Estimates for ideal, clean interfaces

According to estimated r2SCAN+rVV10, Fm-3m Rh2P(100) on Pm-3m LaCd(111) has a work of separation of 4.24 J/m².
According to estimated r2SCAN+rVV10, PtTe(0001)/ScNi₂(100) has a work of separation of 2.18 J/m².
According to estimated r2SCAN+rVV10, Ti₃Al(0001)/Cu₃Sn(100) has a work of separation of 3.55 J/m².
At the estimated r2SCAN+rVV10 level, PdCoO₂(011̄2)/NbSe₃(101̄) shows a work of separation of 0.6 J/m².
At the estimated r2SCAN+rVV10 level, NiSi₂(111)/Cu₂CdGeS₄(010) (remark: this method failed a lab check: work of separation) shows a work of separation of 1.09 J/m².
At the estimated r2SCAN+rVV10 level, Ca(111) on CaMoO4(001) (scheelite structure) (remark: this method failed a lab check: a work of adhesion's change between two substrates) shows a work of separation of 1.25 J/m².
According to estimated r2SCAN+rVV10, tetragonal YSi₂(001)/SrUO₄(011̄2) (remark: this method failed a lab check: work of separation) has a work of separation of 1.31 J/m².
According to estimated r2SCAN+rVV10, YGa₂(112̄0)/MoP(101̄1) has a work of separation of 2.98 J/m².
At the estimated r2SCAN+rVV10 level, P63/mmc Ti(0001) on P-6m2 TaN(10-10) shows a work of separation of 4.68 J/m².
According to estimated r2SCAN+rVV10, SnO₂(100)/Er₂O₂Se(0001) has a work of separation of 1.5 J/m².
At the estimated r2SCAN+rVV10 level, P63/mmc Ti3Al(20-21) on P63/mmc Hf(0001) shows a work of separation of 4.07 J/m².
According to estimated r2SCAN+rVV10, cubic Pr₂O₃(110)/Ga₂AsP(100) [zincblende (110)] has a work of separation of 1.54 J/m².
According to estimated r2SCAN+rVV10, Cu₂ZnSiTe₄(110)/MgBe₂N₂(101̄1) has a work of separation of 0.57 J/m².
According to estimated r2SCAN+rVV10, WO₃(001)/hexagonal GaN(112̄0) has a work of separation of 0.8 J/m².
According to estimated r2SCAN+rVV10, YGe₃(010)/Bi₄Te₃(101̄1) (remark: this method failed a lab check: work of separation) has a work of separation of 1.64 J/m².
At the estimated r2SCAN+rVV10 level, Cu₂GeTe₃(010)/K(110) shows a work of separation of 1.56 J/m².
At the estimated r2SCAN+rVV10 level, Ru(0001)/RbLaS₂(0001) (remark: this method failed a lab check: work of separation) shows a work of separation of 0.35 J/m².
According to estimated r2SCAN+rVV10, I4/mmm WSi2(001) on I4/mmm Pa(110) has a work of separation of 3.69 J/m².
At the estimated r2SCAN+rVV10 level, Ba₃SnO(100)/Ni₃N(0001) shows a work of separation of 2.34 J/m².
At the estimated r2SCAN+rVV10 level, CoSn₂(100)/MgB₇(001) (remark: this method failed a lab check: work of separation) shows a work of separation of 2.19 J/m².
According to estimated r2SCAN+rVV10, Fddd TiGe2(010) on P6/mmm BaAg5(0001) has a work of separation of 1.77 J/m².
At the estimated r2SCAN+rVV10 level, Cu(111)/AlAs(110) (remark: this method failed a lab check: work of separation) shows a work of separation of 1.71 J/m².
At the estimated r2SCAN+rVV10 level, AlGaAs₂(112) [zincblende (110)]/AlInAs₂(112) [zincblende (110)] shows a work of separation of 1.71 J/m².
According to estimated r2SCAN+rVV10, Cu(100)/cubic HfO₂(111) (remark: this method failed a lab check: work of separation) has a work of separation of 0.97 J/m².
At the estimated r2SCAN+rVV10 level, V(110)/Sr₂GeSe₄(100) (remark: this method failed a lab check: work of separation) shows a work of separation of 2.29 J/m².
According to estimated r2SCAN+rVV10, Pt₂Si₃(0001)/PtSn(101̄0) has a work of separation of 1.92 J/m².
According to estimated r2SCAN+rVV10, WSi₂(001)/Co₂Al₉(001) has a work of separation of 3.71 J/m².
According to estimated r2SCAN+rVV10, PdGe(101)/ZrNi₃(0001) has a work of separation of 3.41 J/m².
At the estimated r2SCAN+rVV10 level, CaCd₂Sb₂(0001)/RbLuSe₂(101̄1) shows a work of separation of 0.37 J/m².
According to estimated r2SCAN+rVV10, Rb₂O(111)/InGaAs₂(100) [zincblende (110)] has a work of separation of 0.39 J/m².
At the estimated r2SCAN+rVV10 level, V₃B₂(110)/fcc Co(110) shows a work of separation of 5 J/m².
At the estimated r2SCAN+rVV10 level, In(101)/CoPt(100) shows a work of separation of 2.98 J/m².